Calculated results with some random noise added

A vacancy on the In sublattice paired with the Sn-on-In substitution at nearest-neighbour distance in InGaZnO4 (P2/m) (an ordered alloy) was studied in approximate HSE06, where its complex binding energy for total charge -1 equals 0.58 eV.
Within approximate HSE06, a complex of As at a Si site and Ga on the Si site in low quartz (SiO2) is found to have a binding energy of the complex formed via As_Si(+1) + Ga_Si(0) → As_Si–Ga_Si(+1) of 0.25 eV.
Within approximate HSE06, the Mg_Zn-Na_Zn pair in wurtzite ZnO (remark: a level of Mg_Zn–Na_Zn(0) may be missing; a level of Na_Zn may be missing) is found to have an energy released by the reaction Mg_Zn(0) + Na_Zn(-1) + h⁺ → Mg_Zn–Na_Zn(0) of 0.17 eV.
Within approximate HSE06, the F_O-Mg_Al complex in rhombohedral LaAlO3 (R-3c) is found to have a charge-neutral pair binding energy of 5.83 eV.
Within approximate HSE06, Mg replacing a Ga atom paired with a P atom occupying a N site in wurtzite GaN (remark: Mg_Ga–P_N can rearrange into a lower defect) is found to have a binding energy (positive if they attract) (Mg_Ga(-1) + P_N(0) → Mg_Ga–P_N(-1)) of 0 eV.
Within approximate HSE06, Ca on Ga's site next to Ge on Ga's site in β-Ga2O3 is found to have a binding energy of the complex formed via Ca_Ga(0) + Ge_Ga(+1) → Ca_Ga–Ge_Ga(+1) of 0.57 eV.
Within approximate HSE06, a complex of one Se atom in place of a host S atom and the Mo vacancy at nearest-neighbour separation in bulk 2H-MoS2 is found to have a pair binding energy at total charge 0 of -0.17 eV.
The Y_Al-Zn_Al pair in wurtzite AlN was studied in approximate HSE06, where its binding energy (Fermi level at the valence band's top) equals 0.1 eV.
Sr on Hf's site next to interstitial H in HfZrO4 (Pc) (an ordered alloy) was studied in approximate HSE06, where its E_B (neutral) equals 4.2 eV.
Within approximate HSE06, the V_N-V_Si complex in β-Si3N4 (remark: v_Si can rearrange into a lower defect) is found to have a binding energy when E_F lies at the valence band's top of 2.81 eV.
Within approximate HSE06, Mg at a site normally held by B and one Si atom in place of a host B atom side by side in h-BN (P63/mmc) is found to have a binding energy (positive if they attract) (Mg_B(+1) + Si_B(+1) → Mg_B–Si_B(+2)) of -0.12 eV.
Substitutional Sb on the Ge site paired with the F interstitial at nearest-neighbour distance in Ge-I was studied in approximate HSE06, where its energy gain upon Sb_Ge(+1) + F_i(-1) → Sb_Ge–F_i(0) equals 0.3 eV.